Crystal & Theory & Dens. [g/cc] \\
\hline
amorphous Al70Mg30 oxynitride with 24% N & an ML model of a learned potential & 2.90 \\
amorphous germanium-arsenic-tellurium (13 at.% Ge, 12 at.% As and 75 at.% Te) & an ML model of a learned potential & 5.41 \\
amorphous gallium-silicon-sulfur (10 at.% Ga, 8 at.% Si and 82 at.% S) & an ML model of a learned potential & 2.12 \\
a-Si$_{25.9}$La$_{10.1}$O$_{58.3}$N$_{5.8}$ & an ML model of a learned potential & 3.58 \\